Machine-learning estimates, not calculations

Task: estimate the ML-hybrid DFT (HSE06) result for Cl on C's site next to a vacancy of C in 3C-SiC (F-43m).
Answer: Eb (neutral defects, positive if bound) 1.94 eV

Task: estimate the surrogate hybrid DFT (HSE06) result for K_Zr–K_Zr in baddeleyite (ZrO2).
Answer: Eb ((K_Zr–K_Zr)^× formed from K_Zr′ + K_Zr^•, positive if bound) 2.14 eV

Task: estimate the ML-predicted hybrid DFT (HSE06) result for Co hopping between interstitial positions in Si (Fd-3m, #227) (diamond-cubic, q=-1).
Answer: migration barrier 0.35 eV

Q: What does ML-estimated hybrid DFT (HSE06) give for P_Hf–Sc_Hf in monoclinic HfO2 (P21/c, #14)?
A: The Eb (EF = Ev + Eg/2, positive if bound) is 0.44 eV.

Q: What does surrogate hybrid DFT (HSE06) give for Ga_La–N_i in A-type La2O3?
A: The Eb ((Ga_La–N_i)^••• formed from Ga_La^× + N_i^•••, positive if bound) is 1.33 eV.

Q: What does ML-predicted hybrid DFT (HSE06) give for Be_Al–N_i in w-AlN?
A: The Eb ((Be_Al–N_i)^•• formed from Be_Al^× + N_i^••, positive if bound) is 2.51 eV.

Q: What does ML-predicted hybrid DFT (HSE06) give for O_Ge–H_i in α-Ge?
A: The Eb (p-type limit, EF = Ev, positive if bound) is 1.53 eV.

Q: What does ML-hybrid DFT (HSE06) give for B_C–Ga_C in diamond (C) (remark: shallow levels aren't counted)?
A: The (0/1-) defect level below the bottom of the conduction band is 3.22 eV.

Task: estimate the surrogate hybrid DFT (HSE06) result for Hf_Ga–F_i in wurtzite GaN (P63mc, #186).
Answer: Eb ((Hf_Ga–F_i)^•• formed from Hf_Ga^• + F_i^•, positive if bound) 0.01 eV

Q: What does ML-estimated hybrid DFT (HSE06) give for Va_O–Cu_i in rutile TiO2 (P42/mnm, #136) (remark: shallow levels aren't counted)?
A: The (3+/1+) defect level above the top of the valence band is 2.86 eV.

Task: estimate the ML-predicted hybrid DFT (HSE06) result for Zn_Si–Va_O in alpha-quartz SiO2 (P3221, #154).
Answer: Eb ((Zn_Si–Va_O)′′ formed from Zn_Si′′ + Va_O^×, positive if bound) 0.83 eV

Task: estimate the ML-hybrid DFT (HSE06) result for Ga_O–F_i in bixbyite In2O3.
Answer: Eb ((Ga_O–F_i)′ formed from Ga_O^× + F_i′, positive if bound) 0.77 eV